Rough figures, taken from calculations and perturbed at random

θ-Al2O3 (space group C2/m), F_O-F_O pair
functional: approximate HSE06
binding energy at E_F = mid-gap: -0.73 eV

bixbyite In2O3, F_i interstitial beside a Ga atom occupying an In site
functional: approximate HSE06
remark: Ga_In–F_i(+1) can rearrange into a lower defect; Ga_In–F_i(+1) is lower with its parts further apart; Ga_In–F_i can rearrange into a lower defect
location of ε(+1/0) above the valence band edge: 0.52 eV

monoclinic HfO2, Fe_i in the +3 charge state, unpaired electrons: 3
functional: approximate r2SCAN
remark: If the spin changes on the way, to 5 unpaired electrons, the barrier in r2SCAN could be as low as 3.09 eV; If the spin changes on the way, to 5 unpaired electrons, the barrier in HSE06 could be as low as 2.86 eV
migration energy (in all three dimensions): 3.4 eV

zinc-blende ZnSe, one Li atom in place of a host Zn atom adjacent to a vacant Zn site
functional: approximate HSE06
remark: Li_Zn–v_Zn can rearrange into a lower defect
energy of the -1/-2 transition above the valence band top: 1.66 eV

InGaZnO4 (space group P2/m), nearest-neighbor pair of a F_O substitution and aluminum on the zinc site, an ordered alloy
functional: approximate HSE06
complex binding energy with E_F at the valence band's top: -0.46 eV

4H-SiC (space group P63mc), vacancy on the C site
functional: approximate HSE06
+2/+1 charge-state transition energy above the VBM: 2.05 eV

rock-salt MgO, Li substituting for Mg paired with a N atom occupying an O site
functional: approximate HSE06
remark: N_O(+4) may not be converged
binding energy (positive if they attract) (Fermi level at the valence band's top): 3.34 eV

GeO2 (space group P42/mnm), interstitially diffusing Cu in charge state +1, rutile
functional: approximate HSE06
activation energy for migration (along [0 0 1]): 0.24 eV

monoclinic Ga2O3, Li_Ga-Zn_Ga complex
functional: approximate HSE06
binding energy with the Fermi level at the conduction band's bottom: -1.12 eV

hafnon, HfSiO4, P substituting for Si as a nearest neighbour of substitutional B on the Si site
functional: approximate HSE06
binding energy (positive if they attract) (B_Si(-1) + P_Si(+1) → B_Si–P_Si(0)): 0.52 eV

ZB GaAs, nearest-neighbour pair of substitutional Zn on the Ga site and a single H interstitial
functional: approximate HSE06
neutral binding energy: 1.71 eV

ZnO (space group P63mc), vanadium migration by the interstitial mechanism, wurtzite, charge +3, unpaired electrons: 2
functional: approximate DFT-r2SCAN
remark: In r2SCAN a form with the displaced host atom further from the guest, or the host further rearranged, lies up to 0.3 eV below the lowest compact form
ΔE_m for 3D migration: 1.33 eV

wurtzite GaN, Ca on Ga's site next to Fe on Ga's site
functional: approximate HSE06
ε(+1/0) − E_V: 0.66 eV

BN (space group P63/mmc), As interstitial in the -1 charge state, hexagonal
functional: approximate HSE06
migration barrier (within the (0 0 1) plane): 0.11 eV

Ge, interstitial Al with charge +1, diamond-cubic
functional: approximate r2SCAN
migration energy (in all three dimensions): 0.88 eV

hexagonal La2O3, interstitial H next to interstitial H
functional: approximate HSE06
binding energy of the pair in charge state 0: 0.33 eV

HfZrO4 (space group Pc), interstitial arsenic diffusion, ordered ferroelectric, charge +5
functional: approximate HSE06
rate-limiting migration barrier (along [1 0 0]): 2.76 eV

diamond (C), substitutional Al on the C sublattice paired with O in place of one C atom
functional: approximate HSE06
binding energy (positive if they attract) (Fermi level at mid-gap): 4.13 eV

SnO (space group P4/nmm), Al migration by the interstitial mechanism, tetragonal, charge +3
functional: approximate r2SCAN
remark: The lowest form's or the saddle's largest moves, in the smaller cell and then in HSE06, add up to over 0.8 Å, so HSE06's value is less sure
migration enthalpy (within the (0 0 1) plane): 1.73 eV

wurtzite AlN, Be_Al substitutional defect and substitutional Y on the Al site side by side
functional: approximate HSE06
binding energy of the neutral pair: 0.26 eV

beta-Si3N4, phosphorus substituting for silicon paired with the silicon vacancy
functional: approximate HSE06
remark: the host may rearrange around P_Si–v_Si(+1); P_Si–v_Si can rearrange into a lower defect; v_Si can rearrange into a lower defect
binding energy of the complex formed via P_Si(+1) + v_Si(0) → P_Si–v_Si(+1): 0.56 eV

fluorite CaF2, La_Ca-La_Ca complex
functional: approximate HSE06
remark: the host may rearrange around La_Ca–La_Ca(-1)
transition level above valence band (0/-1): 8.84 eV

monoclinic ZrO2, nearest-neighbour pair of Y occupying one Zr site and substitutional C on the O site
functional: approximate HSE06
remark: C_O–Y_Zr(+5) may not be converged; C_O(+6) may not be converged; the host may rearrange around Y_Zr(+1)
binding energy (Fermi level at the host's own trapped hole's level): 1.09 eV

c-Si, extra, interstitial carbon atom paired with a fluorine interstitial
functional: approximate HSE06
binding energy (positive if they attract) (C_i(0) + F_i(-1) → C_i–F_i(-1)): 1.81 eV

α-quartz SiO2, complex of a P atom occupying a Si site and a vacant O site
functional: approximate HSE06
defect-pair binding energy for P_Si(0) + v_O(0) → P_Si–v_O(0): 1.57 eV

TiO2, La(Ti) diffusing via V(Ti) with charge -5, rutile
functional: approximate r2SCAN
remark: The guest and the vacancy have formal charges of one sign, so they may repel, and be kept together only by the definition
migration enthalpy (in all three dimensions): 2.13 eV

2H-MoS2 (space group P63/mmc), C_S-Cl_S pair
functional: approximate HSE06
complex binding energy with E_F at the valence band's top: -0.15 eV

zinc-blende CdTe, As on Te's site next to a vacancy of Cd
functional: approximate HSE06
remark: As_Te–v_Cd(+3) can rearrange into a lower defect; As_Te–v_Cd(+2) can rearrange into a lower defect; As_Te–v_Cd can rearrange into a lower defect
(+3/+2) level measured from the valence band maximum: 0.5 eV

zinc-blende ZnTe, nearest-neighbor pair of interstitial H and a Zn vacancy
functional: approximate HSE06
remark: v_Zn–H_i(-3) is lower with its parts further apart
pair binding energy (v_Zn(-2) + H_i(-1) → v_Zn–H_i(-3)): -0.5 eV

rhombohedral LaAlO3, Mg on Al's site next to a vacancy of Al
functional: approximate HSE06
remark: the host may rearrange around v_Al(-1)
fixed-charge binding energy (q = -2): 0.35 eV